At the ML-r²SCAN with HSE06 band edges level, Al on Si's site in Pr5Si2O8(SeO3)3F (space group P-1) (in the growth that favours it most) (remark: further charges may be stable) shows a formation energy with the Fermi level at midgap of -0.06 eV.
At the ML-DFT (r2SCAN) level, BaGaO(BO3) (space group Pccn) shows an incompressibility of 63 GPa.
According to ML-r²SCAN+rVV10, a-Ga$_2$O$_3$-Al$_2$O$_3$-SnO$_2$ (27.1 mol% Al$_2$O$_3$ and 13.1 mol% SnO$_2$, balance Ga$_2$O$_3$) (remark: a learned potential made the glass) has a Young's modulus of elasticity of 131 GPa.
At the ML-DFT (r2SCAN) level, Be in an hcp Co matrix (T = 550 K) shows a grain boundary segregation free energy of -0.28 eV.
At the ML-hybrid DFT (HSE06) level, TmBO3 (space group R-3c) (remark: without LO-TO splitting) shows a highest phonon wavenumber at q = 0 (without LO–TO splitting) of 1273 cm-1.
According to ML-DFT (r2SCAN), Zr$_8$Zn$_3$Si$_2$Ni$_2$Ir (space group P4mm, tetragonal) has a predicted band gap of 0.00 eV.
According to ML-r²SCAN+rVV10, TmHgLiI$_5$ (space group C2/c, monoclinic) (remark: 4f levels left out) has a predicted band gap of 1.56 eV.
According to ML-r²SCAN+rVV10 with HSE06 band edges, a missing Tb atom in TbRbS$_2$ (space group R$\bar{3}$m, rhombohedral) (in the growth environment that most promotes this defect) (remark: further charges may be stable) has a formation energy with the Fermi level at midgap of 2.78 eV.
According to ML-r²SCAN+rVV10, Nb$_2$Mg$_2$S$_5$ (space group Cmc2$_1$, orthorhombic) has an E$_{form}$ of -1.44 eV atom⁻¹.
At the ML-DFT (r2SCAN) level, the Fe$_6$Pd$_2$C$_8$Cu$_3$(100) surface (space group P$\bar{1}$, triclinic) shows a WF of 4.76 eV.
At the ML-DFT (r2SCAN) level, the amorphous SiO$_2$/HfO$_2$ interface modified by an oxide layer of 50 at.% Ag and 50 at.% Bi on a cation basis (remark: a learned potential made the glass; this method failed a lab check; the HfO2 is largely crystalline) shows a threshold-voltage change (ΔV$_{TH}$) of -0.879 V.
At the ML-r²SCAN+rVV10 with HSE06 band edges level, Pm-3m FeCo(110) on P2/c MgWO4(010) (remark: this method failed a lab check) shows an electron injection barrier of 0.61 eV.
At the ML-DFT (r2SCAN) level, RhZn6Ga5 (space group P-31m) shows a Drude plasma frequency of 5.96 eV.
At the ML-r²SCAN+rVV10 level, amorphous Nb$_2$O$_5$/SiO$_2$-doped TiO$_2$ (11.1 mol% Nb$_2$O$_5$ and 7.8 mol% SiO$_2$) (remark: a learned potential made the glass) shows a Young's modulus of elasticity of 106 GPa.
According to ML-r²SCAN+rVV10, monolayer α-In2Se3 (octahedral In down) on Pd(111) has an unrelaxed work of adhesion of 1.64 J/m².
At the ML-r²SCAN with HSE06's shift level, amorphous Sb54Se23Ag23 (remark: a learned potential made the glass; this method failed a lab check) shows a predicted band gap energy by the Tauc method of 0.31 eV.